ML-DFT (r2SCAN) gives tetragonal SnS2(110) in P42/mnm a surface energy σ of 0.30 J m⁻².